Learned estimates of DFT results for possibly hypothetical materials (not calculations)

ML-r²SCAN+rVV10 gives the BiAl2S4 (100) surface (P4/nnc) an IP of 6.6 eV.